# A fitted model's guesses for real and hypothetical materials

Crystal & Symmetry & System & Theory & Remark & Result \\
\hline
glassy AlSrHfZrO$_{x}$N$_{y}$ (Al:Sr:Hf:Zr = 33:30:28:9, O:N = 55:45) & - & - & ML-r2SCAN+rVV10 & a learned potential made the glass & formation energy E$_{f}$ -2.49 eV/atom \\
In2 Se1 Zn2(11$\bar{2}$4) slab & P$\bar{6}$m2 & - & ML-DFT-r2SCAN & - & surface energy γ 0.36 J m-2 \\
Co4 Zn4 Zr1 & I4/mmm & - & ML-DFT-r2SCAN & - & E$_{f}$ -0.05 eV/atom \\
SiO$_{2}$/HfO$_{2}$ (amorphous, oxide dipole layer with In/Eu = 75/25) & - & - & ML-DFT-r2SCAN & a learned potential made the glass; this method failed a lab check; the HfO2 is largely crystalline & threshold-voltage change (ΔV$_{TH}$) -0.225 V \\
Bi2 Hg1 K4(01$\bar{1}$8) slab & R$\bar{3}$m & from the bulk band edges & ML-r2SCAN+rVV10 & - & E$_{vac}$ − E$_{VBM}$ 2.93 eV \\
crystalline Ta$_{3}$ZrC$_{4}$ on a-Al$_{2}$O$_{3}$ & - & - & ML-DFT-r2SCAN & a learned potential made the glass & W$_{sep}$ (unrelaxed) 1.40 J m-2 \\
glassy Al$_{0.58}$Si$_{0.42}$O$_{1.71}$ & - & - & ML-DFT-r2SCAN & a learned potential made the glass & energy of formation -3.02 eV/atom \\
Mo1 Pt7 & P$\bar{6}$m2 & migration of the Pt vacancy, path: the easiest & ML-r2SCAN on a learned potential's paths & - & migration barrier 1.21 eV \\
BaSrS2 & R-3m & - & ML-DFT-HSE06 & - & predicted E$_{g}$ 3.20 eV \\
ZnScGaO4 & R3m & - & ML-r2SCAN+rVV10 & - & hole eff. mass 2.58 m0 \\
Al2 Fe2 O16 Pt3 Sn2 & C2/m & - & ML-DFT-r2SCAN & - & predicted E$_{g}$ 1.33 eV \\
O6 Sb1 Te1 Tl1 & Imma & carriers: electrons & ML-HSE06 with spin-orbit coupling where it matters, over all directions & - & electron band mass 0.48 m0 \\